Formula, Space group, System, Method, Remark, Result
platinum titanium oxide (Pt2TiO6), "P4_2/mnm, No. 136", F_O defect, "an ML model of the study of a defect (r2SCAN, against HSE06's band edges)", further charges may be stable, "formation energy of the defect with the Fermi level at mid-gap, under growth conditions that favour it 0.87 eV"
C10H17N3O5S, "P2_1, No. 4", -, ML-r2SCAN+rVV10, -, estimated band gap 3.95 eV
VFeSb(110) on a Ga2AsP(001) [zincblende (100)] substrate, -, -, ML-r2SCAN+rVV10 with HSE06 band edges, -, valence band step from Ga2AsP to VFeSb 0.08 eV
MoSe2(0001)/cubic GeTe(100) interface, -, -, ML-r2SCAN+rVV10, this method failed a lab check, work of separation W_sep 0.36 J m-2
film of V(110) on Co-terminated CoSi(111), -, -, ML-r2SCAN+rVV10, this method failed a lab check, work of separation W_sep 4.77 J m-2
copper cadmium indium selenide (CuCdInSe3), "I-42d, No. 122", "neutral Va_Se defect, Se-rich", ML-r²SCAN, -, energy of formation 2.46 eV
BaGeSi3O9, P-6c2, Al on Si's site, ML-HSE06, further charges may be stable, transition level ε(-1/0) measured from the VBM 1.01 eV
1L-TiS3 on a Cd(0001) electrode, -, -, ML-r2SCAN+rVV10 with HSE06 band edges, this method failed a lab check, Ec − EF at the interface 0.17 eV
TlSbTe2(0001)/Ta2B(101) interface, -, -, ML-r2SCAN+rVV10, this method failed a lab check, work of separation W_sep 2.20 J m-2
a-Sn0.74Ga0.13Ge0.13O1.935, -, -, ML-r2SCAN+rVV10, a learned potential made the glass, elastic modulus 121 GPa
lead holmium copper selenide (PbHoCuSe3), "Pnma, No. 62", "Ir_Pb defect, in the growth that favours it most", ML-r2SCAN+rVV10 with HSE06 band edges, further charges may be stable, defect formation enthalpy with the Fermi energy at midgap 1.74 eV
YNi on AlGaAs2(001), -, -, ML-r2SCAN with HSE06 band edges, this method failed a lab check, Ec − EF at the interface 0.56 eV
Ge2Sb2Se7, "Pmmn, No. 59", -, ML-r2SCAN+rVV10 and PBEsol+U, -, ε_inf 9.7
"a-SiMgOxNy (Si:Mg = 63:37, O:N = 67:33)", -, -, ML-r²SCAN, a learned potential made the glass, estimated gap with tail states 3.36 eV
Sc2Te3(001)/Si(110) interface, -, -, ML-r2SCAN+rVV10, this method failed a lab check, work of separation W_sep 1.24 J m-2
1L-SnSe2 on a HfN(100) electrode, -, -, ML-r2SCAN+rVV10 with HSE06 band edges, this method failed a lab check, Ec − EF at the interface 0.00 eV
1L-GeS on an Ag(110) electrode, -, -, ML-r2SCAN+rVV10, -, unrelaxed interfacial cleavage energy 0.88 J m-2
"β-Al0.25In0.5Ga1.25O3/β-(AlxGa1−x)2O3 (x = 0.375) heterojunction, (001) orientation, at the in-plane lattice constant of β-AlIn0.5Ga0.5O3", -, -, an ML model of a dielectric-dependent hybrid+SOC, this method failed a lab check, valence band step from β-Al0.75Ga1.25O3 to β-Al0.25In0.5Ga1.25O3 0.16 eV
1L-α-In2Se3 (tetrahedral In down) on an As(0001) electrode, -, -, ML-r2SCAN+rVV10 with HSE06 band edges, this method failed a lab check, Ec − EF at the interface 0.57 eV
C10H21NO3, P21, -, ML-G0W0 with spin-orbit coupling, -, estimated band gap 8.83 eV
amorphous Al71Hf15Ti14 oxide, -, -, ML-r2SCAN+rVV10, a learned potential made the glass, elastic modulus 156 GPa
In2Na2SiSe6, "Cc, No. 9", -, ML-r2SCAN+rVV10, -, "isotope-pure κph at room temperature, averaged over directions (BTE, r2SCAN) 0.50 W/m-K"
"TiAl3(101)/HfGe2(001) interface, fit 3", -, -, ML-r2SCAN+rVV10, this method failed a lab check, work of separation W_sep 2.71 J m-2
"a-SiBOxNy (Si:B = 57:43, O:N = 65:35)", -, -, ML-r2SCAN+rVV10, a learned potential made the glass, energy of formation from the elements -2.07 eV per atom